The following values are all machine-learning estimates of the named functional's results, rather than calculations or measurements. Some random noise has been added.

For a Sb–N defect pair (SbO–NO) in cuprite (cuprous oxide), the association energy for neutral pair from neutral constituents (energy released on pairing) at the estimated HSE level of theory is -0.04 eV.
With estimated r2SCAN+rVV10, the relaxed adhesion energy (work per area to split the interface, minimized over which surface keeps the impurity) for Zn(0001) on C-terminated tungsten carbide-type WC(0001) with an amount of hydrogen equivalent to 0.78 ML between them (remark: this method has passed no lab check, and failed one on pairs that react) is 0.4 J/m².
For a system consisting of a pair made of the Cu interstitial and substitutional B in α-Ge, the estimated HSE binding energy (positive if they attract) (between neutral defects) is 1.07 eV.
Our estimated r²SCAN estimate of the film-substrate work of separation (including relaxation, with the impurity remaining on the surface where it is more stable) for the W(110)/rhombohedral perovskite-type LaAlO3(10-14) boundary decorated with aluminum at 2/3 monolayer coverage (remark: not checked against measurements) is 1.5 J/m².
With exchange and correlation described by estimated HSE, the complex binding energy (neutral pair from neutral constituents, positive if bound) for Ni at the Ge position complexed with Ni at the Si position in zinc-blende SiGe (#216, ordered alloy) is -0.1 eV.
What does estimated HSE give for the binding energy of the complex (neutral defects, positive if bound) of the F-Au pair (F<sub>i</sub>–Au<sub>i</sub>) in silicon? 1.2 eV.
Our estimated r²SCAN estimate of the segregation energy (best interface site versus semiconductor bulk, negative values favour pile-up) for the arsenic-on-Si substitution at an interface site in the Hf4CuSi4/Si(100) stack (remark: an idealized interface) is about -1.0 eV.
With estimated r2SCAN+rVV10, the interfacial work of separation (both surfaces relaxed, impurity retained by the one that binds it more strongly) for an overlayer of Sb(0001) on Co2Si-type Ni2Si(100) with an amount of chromium equivalent to 0.88 ML at the buried interface (remark: this method has passed no lab check, and failed one on pairs that react) is 2.05 J/m².
The complex binding energy for neutral defects (energy released on pairing) that estimated HSE assigns to the Pd_i–Sb_N pair in wurtzite gallium nitride is about 1.6 eV.
In this work, the best-site segregation energy for an interface between Ti3Rh5 and Si(110) containing a single fluorine interstitial (remark: an idealized interface) at the estimated r²SCAN level is -1.49 eV.
With estimated HSE, the complex binding energy (neutral defects, > 0 is attractive) for a pair made of a vanadium-for-Si substitution and a N interstitial in zincblende Si<sub>0.5</sub>Ge<sub>0.5</sub> (No. 216, modeled as an ordered alloy) is 2.7 eV.
